Estimated by a model fitted to DFT

{"formula": "P4/mmm MnGa(001) on Fm-3m LaS(100)", "xc": "ML-predicted r2SCAN+rVV10", "interface separation energy [J m-2]": 1.6}
{"formula": "P63/mmc Mg(10-10) on P4/nmm SnO(001)", "xc": "ML-predicted r2SCAN+rVV10", "remark": "this method failed a lab check: work of separation", "interface separation energy [J m-2]": 0.39}
{"formula": "NbP(103) deposited on Sr₃BiN(110)", "xc": "ML-predicted r2SCAN+rVV10", "remark": "this method failed a lab check: work of separation", "interface separation energy [J m-2]": 1.11}
{"formula": "CaMg₂As₂(101̄1) deposited on Ag₂BaS₂(101̄1)", "xc": "ML-predicted r2SCAN+rVV10", "interface separation energy [J m-2]": 1.17}
{"formula": "AlTi₄N₃(0001) deposited on PrCd(111)", "xc": "ML-predicted r2SCAN+rVV10", "interface separation energy [J m-2]": 2.64}
{"formula": "CaAgP(101̄0) deposited on monoclinic ZrO₂(110)", "xc": "ML-predicted r2SCAN+rVV10", "interface separation energy [J m-2]": 1.27}
{"formula": "Fm-3m GeTe(110) on Pnma BaCu2S2(001)", "xc": "ML-predicted r2SCAN+rVV10", "interface separation energy [J m-2]": 0.71}
{"formula": "Immm Sr2PdO3(001) on P63/mmc CaIn2P2(10-10)", "xc": "ML-predicted r2SCAN+rVV10", "interface separation energy [J m-2]": 0.76}